Machine-learning estimates, not calculations

ML-HSE06 hybrid DFT run on cubic diamond (C), N-Li pair (NC–LiC) finished: binding energy (positive if they attract) (Li_C(0) + N_C(+1) → Li_C–N_C(+1)) = 3.06 eV
estimated HSE06 hybrid DFT run on corundum (Al₂O₃), In-C pair (InAl–CO) finished: binding energy (positive if they attract) (C_O(0) + In_Al(0) → C_O–In_Al(0)) = 0.4 eV
surrogate HSE06 hybrid DFT run on HfO2 in Pca21, Cu on Hf's site next to Si on Hf's site finished: binding energy (positive if they attract) (between neutral defects) = 1.15 eV
ML-estimated HSE06 hybrid DFT run on tetragonal HfSiO₄ in #141, Hf-Cu pair (HfSi–CuSi) (remark: shallow levels aren't counted) finished: transition level above valence band (0/-1) = 1.47 eV